Properties predicted by machine learning

formula, method, remark, result
In0.8125Al0.1875As/Al0.25Ga0.75As0.5625P0.4375 on GaAs(001), ML-HSE06+SOC, this method failed a lab check, conduction band offset (Al0.25Ga0.75As0.5625P0.4375 relative to In0.8125Al0.1875As) 0.62 eV
"In0.125Al0.6875Ga0.1875N/InAlN (In fraction 0.0625) heterojunction, pseudomorphic on Al0.3125Ga0.6875N(0001)", ML-HSE06+SOC, this method failed a lab check, conduction band offset (In0.0625Al0.9375N relative to In0.125Al0.6875Ga0.1875N) 0.63 eV
"In0.8125Ga0.1875P0.625Sb0.375/InAsSb (Sb fraction 0.0625) heterojunction, pseudomorphic on InP(110)", ML-HSE06+SOC, this method failed a lab check, conduction band offset (InAs0.9375Sb0.0625 relative to In0.8125Ga0.1875P0.625Sb0.375) -0.48 eV
"HgZnTe (Hg fraction 0.0625)/Hg0.4375Cd0.5625S0.6875Te0.3125 heterojunction, pseudomorphic on ZnTe(001)", ML-HSE06+SOC, this method failed a lab check, conduction band offset (Hg0.4375Cd0.5625S0.6875Te0.3125 relative to Hg0.0625Zn0.9375Te) -1.44 eV